Machine-learning estimates, not calculations

ML-estimated r2SCAN+rVV10 predicts that LiGa(110) grown on KLaO2(10-14) (remark: this method failed a lab check: work of separation) has a work of separation of 0.7 J/m².